Approximate values from a learned model for real and hypothetical materials

formula	space group	functional	remark	result
AgCs3Re2Sr	P4/mmm, no. 123	ML-DFT (r2SCAN)	-	R(633 nm) 34.9 %
Ag2Mg2Sr	P4/mbm, no. 127	ML-DFT (r2SCAN)	-	interband part of Im ε(ω) at a photon energy of 1.25 eV 25.8
As2Ba2Pd	C2/m, no. 12	ML-r2SCAN+rVV10	-	interband part of Im ε(ω) at a photon energy of 2 eV 9.1
BKLi2S3	Pnma, no. 62	ML-DFT (r2SCAN)	-	bandgap pressure coefficient αP -26 meV/GPa
CrMn3NbO10Y	P21/c, no. 14	ML-r2SCAN shifted to the HSE06 gap+SOC	-	birefringence Δn at 589 nm 0.33
amorphous Ge31Sb18Se32Te19	-	ML-r2SCAN+rVV10	a learned potential made the glass	mean number of nearest neighbours 2.9
GeMn2O12Ti3	P21/m, no. 11	ML-r2SCAN+U	-	maximum spin moment within an atomic sphere 2.55 μB
AgCo4Zr5	P4/mmm, no. 123	ML-DFT (r2SCAN)	-	Re εr at 633 nm wavelength 3.7
C9H11Cl3O2S	P-1, no. 2	ML-r2SCAN+rVV10 shifted to the HSE06 gap	-	E_onset (direct absorption, α = 1/μm) 4.79 eV
Ge3PdY4	Pmm2, no. 25	ML-DFT (r2SCAN)	-	DOS(EF) 0.560 per eV per atom
Br5Ge2Rb	C2/m, no. 12	ML-r2SCAN+rVV10	-	net spin moment 0.000 μ_B/atom
Cs4AgI3	Cmmm	ML-r2SCAN+rVV10 shifted to the HSE06 gap	-	E_onset (direct absorption, α = 10/μm) 3.07 eV
BaCoCl4	Cc	ML-r2SCAN+U	-	magnon bandwidth W 1.61 meV
Mg3Pd2AuSi3	P-1	ML-DFT (r2SCAN)	-	R(450 nm) 48.9 %
LiNiO4P	Cc, no. 9	ML-hybrid DFT (HSE06)	-	n 1.71
tetragonal ThOTe(001)/hexagonal CdS(10-10)	-	ML-r2SCAN+rVV10 with HSE06 band edges	-	band offset CBM(film) − CBM(substrate) -0.80 eV
Ge–Si–Zr–In–O glass (11.3 at.% Ge, 11 at.% Si, 6.5 at.% Zr, 5.5 at.% In and 65.8 at.% O)	-	ML-r2SCAN with HSE06's shift	a learned potential made the glass; this method failed a lab check	index of refraction at 633 nm 1.757
Pt3Ta	P63/mmc, no. 194	ML-DFT (r2SCAN)	-	cohesive energy 7.03 eV per atom
NH4RbCd2F6	Pmn21	ML-r2SCAN+rVV10 shifted to the HSE06 gap	-	birefringence Δn at long wavelengths 0.0073
FeSi4	Cmmm	ML-DFT (r2SCAN)	-	DOS(EF) 0.276 per eV per atom
ScGaAl6	P4/mmm	ML-DFT (r2SCAN)	-	interband part of Im ε(ω) at a photon energy of 5 eV 4.64
Ag15F21H14Mo5	P-1, no. 2	ML-DFT (r2SCAN)	-	density ρ 6.00 g cm⁻³
AlGaS2	P-6m2, no. 187	ML-r2SCAN+rVV10 and r2SCAN	-	highest longitudinal piezoelectric constant e 0.09 C m⁻²
OSSb4Te4	R3m, no. 160	ML-r2SCAN+rVV10	-	hole effective mass along the c axis 0.56 mₑ
Au9MgPdSc4	I4, no. 79	ML-DFT (r2SCAN)	-	interband part of Im ε(ω) at a photon energy of 1.5 eV 19.0
Ba2O2SeSr2Te	P3m1, no. 156	ML-DFT (r2SCAN)	-	K 46 GPa
Mg2O2SeSr2Te	P3m1, no. 156	ML-DFT (r2SCAN)	-	minimum phonon thermal conductivity 0.722 W/m-K
Cl3Cs8I5	R-3m, no. 166	ML-r2SCAN+rVV10	-	E_coh with spin-orbit coupling 2.93 eV per atom
AsGe2Zr5	I4/mcm, no. 140	ML-DFT (r2SCAN)	-	V/N 19.6 Å³ per atom
YbCrAs3	P1	ML-DFT (r2SCAN)	-	DOS at EF with SOC 0.87 per eV per atom
Ca3CoSn3	C2/m, no. 12	ML-DFT (r2SCAN)	-	R(450 nm) 47.2 %
CoH6K2Li	P-3m1, no. 164	ML-r2SCAN shifted to the HSE06 gap	-	index of refraction at 589 nm 1.70